Learned estimates of DFT results for materials that may not exist (not simulated directly):

crystal	symmetry	method	result
Ce2Pt3Si5	Ibam	ML-DFT-r2SCAN	calculated density 10 g cm⁻³
IrPd2Se6	C2/m	ML-r2SCAN+rVV10	imaginary dielectric function ε_2(633 nm) 21
Na3Mg2OsO6	C2/m, no. 12	ML-DFT-r2SCAN	separation of the two highest valence bands in the VBM spin channel 0.08 eV
TiV2S4	C2/m, no. 12	ML-DFT-r2SCAN	magnetic moment 0.00 Bohr magnetons per atom
Mn2Rh5Ir	Amm2, no. 38	ML-DFT-r2SCAN	formation energy E_f calculated with spin–orbit coupling (SOC) -0.2 eV atom⁻¹
AuC	P63/mmc, no. 194	ML-r2SCAN+rVV10	position of the lowest plasmon resonance 8 eV
SrPd5Al	P4/mmm, no. 123	ML-DFT-r2SCAN	imaginary part of the interband dielectric function at 3 eV 12
CoSbF4	P21/c	ML-r2SCAN+rVV10	predicted logarithmic volume derivative of the minimum direct bandgap 0.8 eV